| Compound | Symmetry | Case | Theory | Remark | Result |
|---|---|---|---|---|---|
| Zn₂CrV₃O₈ | R3̄, #148 | - | ML-r2SCAN+U | - | hole effective mass 7 mₑ |
| TiGe3 | Pm-3m | (221) surface | ML-r2SCAN | - | WF 4.3 eV |
| film of Ta₂AlC(0001) on Ni₅Ge₃(100) | - | - | ML-r2SCAN+rVV10 | this method failed a lab check | interfacial work of separation 4.8 J m-2 |
| ZrCuPbAs | P4/nmm, #129 | - | ML-r2SCAN | - | plasma frequency 4.0 eV |
| KSr₂AsF₁₀ | F4̄3m, #216 | - | ML-r2SCAN | - | estimated E_gap 4.2 eV |
| LaZnInSe₃ | Pnma, #62 | point defect Sc_La | ML-HSE06 | further charges may be stable | (0/-) defect level above the top of the valence band 1.6 eV |
| HfWAs | Pnma | - | ML-r2SCAN | - | estimated E_gap 0.0 eV |
| 1L ZrS₂ supported on IrTe₂ | - | - | ML-r2SCAN+rVV10 with HSE06 band edges | this method failed a lab check | electron Schottky barrier 0.3 eV |
| a-SiO₂-La₂O₃-HfO₂ (24.7 mol% HfO₂ and 23.5 mol% La₂O₃, balance SiO₂) | - | - | ML-r2SCAN with HSE06's shift | a learned potential made the glass; this method failed a lab check | estimated optical band gap Eg from the Tauc plot 6.1 eV |
| V₂NAs | P6₃/mmc, #194 | - | ML-r2SCAN | - | formation energy from the elements -0.8 eV/atom |
| Tl₃IrCl₆ | P2₁/c, #14 | - | ML-r2SCAN+rVV10 | - | effective mass of electrons 0.8 mₑ |
| a-Te₄₈Ge₂₄Se₁₇Si₁₁ | - | - | ML-r2SCAN+D3 | a learned potential made the glass | E_form 0.0 eV/atom |
| Ba₂BiVO₆(100) slab | Cmc2₁, #36 | - | ML-r2SCAN | - | ionization potential 5.5 eV |
| CoNb on amorphous HfO2 | - | - | ML-r2SCAN | a learned potential made the glass; this method failed a lab check | gate electrode EWF 3.8 eV |
| W₂CuAl₅ | P3̄m1, #164 | - | ML-PBEsol | - | G 103 GPa |
| Mn | I4̄3m, #217 | dilute Co solute | ML-r2SCAN | - | heat of solution ΔH_sol from the pure element -0.3 eV |